Rough figures, taken from calculations and perturbed at random

c-boron nitride, C<sub>N</sub>-Mg<sub>B</sub> associate
functional: approximate HSE06
transition level ε(1-/0) measured from the VBM: 1.21 eV

α-alumina, C<sub>Al</sub>-Zn<sub>Al</sub> associate
functional: approximate HSE06
transition level ε(1+/2+) measured from the VBM: 0.15 eV

m-hafnium oxide, C<sub>O</sub>-Sr<sub>Hf</sub> associate
functional: approximate HSE06
transition level ε(4-/3-) measured from the VBM: 4.13 eV

monoclinic ZrO2 in P21/c, F on O's site next to a vacancy of O
functional: approximate HSE06
transition level ε(0/1+) measured from the VBM: 4.49 eV

hexagonal lanthanum oxide in P-3m1, trigonal, H<sub>i</sub> center
functional: approximate HSE06
transition level ε(1-/1+) measured from the VBM: 3.3 eV

HfZrO4 in Pc, C on O's site next to F on O's site, an ordered alloy
functional: approximate HSE06
transition level ε(3-/2-) measured from the VBM: 5.71 eV

beta-silicon nitride in P6<sub>3</sub>/m, hexagonal, Mg<sub>Si</sub>-P<sub>Si</sub> associate
functional: approximate HSE06
transition level ε(3-/1-) measured from the VBM: 4.75 eV

tetragonal hafnium silicate in I4<sub>1</sub>/amd, tetragonal, Ti<sub>Hf</sub> center
functional: approximate HSE06
transition level ε(2-/1-) measured from the VBM: 6.29 eV

diamond cubic Si in Fd-3m, Ge on Si's site next to interstitial Si
functional: approximate HSE06
transition level ε(0/2+) measured from the VBM: 0.45 eV

bixbyite indium oxide in Ia-3, cubic, Mo<sub>In</sub>-Zn<sub>In</sub> associate
functional: approximate HSE06
transition level ε(1+/2+) measured from the VBM: 1.63 eV